Predictions of a model fitted to DFT for real and hypothetical materials:

ML-r²SCAN gives ordered Sr$_{2}$As$_{0.5}$P$_{0.5}$Pd$_{2}$ (space group Pmmn, #59) a cohesive energy including spin-orbit coupling of 3.92 eV atom⁻¹.

ML-r²SCAN predicts that LaSr5Au4 (space group P4/mmm) has a ħω_p (max) of 4.22 eV.